Estimates, from a fitted model

Columns: ML-estimated elastic stiffness constant C44 [GPa]; ML-estimated highest phonon frequency ω_max [cm^-1]; ML-estimated average atomic volume [Å³]; ML-estimated hardness [GPa]
Dy0.75La0.25 is 20 128 32 0.54
AsCl5 is 4.4 470 29 0.64
NdCr2Ga2C is 69 530 15.2 6.0
Pm-3m Al0.8Ba0.632Co5.688W0.88 is 65 346 13.7 7.3
YPd is 34 128 22 1.7
Sc2SCl4 is 12 398 25 1.9
Rb7Zr2Cl15 is 7.0 318 32 0.70
Te5Ga3 is 18 237 31 2.5
Zr3.75Si0.25 is 42 246 23 3.6
Cd3V2O8 is 35 878 12.9 4.7
Al4BH3O9 is 90 2371 8.2 10
BeMg3S4 is 35 532 19.3 2.6
Sr0.2La0.8Rh2 is 50 230 18.8 4.5
ZnMoO3 is 50 748 10.8 8
BaZn3Se4 is 22 248 25 1.9
Cs2KNi3F9 is 22 498 15.6 2.3
Ni0.87Au0.13 is 110 286 11.7 2.0
Cs3BrCl2 is 8 115 37 0.21
KSb2Cl11 is 5.9 385 30 0.69
Mg3Cu is 24 291 19.4 2.5
HgP2 is 36 472 22 3.6
Co0.09Pt0.91 is 100 194 14.7 1.5
ZrTiV is 29 274 18.3 3.0
Mg0.98Co0.02H2O2 is 23 4046 8.2 3.6
F0.1V0.9 is 57 420 13.3 5.4
Cs3NaCr2O8 is 12 931 19.1 2.1
YbTi6Ge6 (P6/mmm, hexagonal) is 80 360 16.6 9
EuGa2Ni2C is 52 545 14.9 5.2
Ti1.07Ni0.93 is 49 283 13.8 5.1
Pd0.92Ag0.08 is 79 216 14.9 1.1
Ce0.12La0.88 is 17 133 37 0.45
RbCuF3 is 28 485 14.4 2.3